Estimates from a network trained on simulations (not first-principles results).

- film of Pm3̄m TmIn₃(110) on P6₃/mmc YSF(101̄0): ML-r2SCAN+rVV10 with HSE06 band edges (remark: this method failed a lab check; 4f levels left out) electron barrier 0.2 eV